* body-centered cubic Zn, niobium dissolved at low concentration: ML-r²SCAN heat of solution from its element 0.3 eV